ML estimates for materials that may not exist

| Crystal | Symmetry | Theory | Remark | Result |
|---|---|---|---|---|
| Ti4Ge2O | Fd-3m | ML-r2SCAN meta-GGA | - | zero point energy 45.8 meV/atom |
| film of Pd (111) on W2C (111) | - | ML-r2SCAN+rVV10 | - | spacing 1.66 Å |
| CoTc2B2C | I4/mmm | ML-r2SCAN meta-GGA | - | elastic constant (C11) 497 GPa |
| MoCrCo2 | P4/mmm | ML-r2SCAN meta-GGA | - | formation energy with spin-orbit coupling 0.14 eV/atom |
| Cs3AuO (cesium auride oxide) | Pnma | ML-r2SCAN shifted to the HSE06 gap + spin-orbit coupling | - | efficiency of an ideal solar cell 0.5 μm thick by direct absorption 21.2 % |
| YGa6/Ge (001) interface | - | ML-r2SCAN with HSE06 band edges | this method failed a lab check | hole barrier 0.32 eV |
| W3S7 | P6_3cm | ML-r2SCAN+rVV10 | - | electron mass (along c) 2.43 m_e |
| Sc6Mo6WN16 | P4/mmm | ML-r2SCAN meta-GGA | - | resistivity times mean free path along best axis 17.2 ×10⁻¹⁶ Ω m² |
| BaAlSnH | P3m1 | ML-r2SCAN meta-GGA | - | estimated least direct gap 1.32 eV |
| BiCu2O2(SbO4) | Pnma | ML-r2SCAN and HSE06 | - | highest polar longitudinal frequency 777 cm-1 |
| a-C59Hf36H5 (1.830 g/cm3) | - | ML-r2SCAN+rVV10 | a learned potential made the glass; the potential biases the coordination | mean coordination 4.5 |
| YbGaTeO6 | Pna2_1 | ML-r2SCAN+U shifted to the HSE06 gap | - | efficiency of an ideal solar cell 0.5 μm thick by direct absorption 0.0 % |